Surrogate-model predictions (not simulated directly)

[ML-r²SCAN] NpPd3 in #12: compression modulus = 137 GPa
[ML-r2SCAN+rVV10] C7H4AgNO5 in P21/c: compression modulus = 26.7 GPa
[ML-r²SCAN] SrAl3Ge in #107: compression modulus = 59 GPa
[ML-r2SCAN+rVV10] ordered AlGe0.5Si0.5Te3 in #9: compression modulus = 18.5 GPa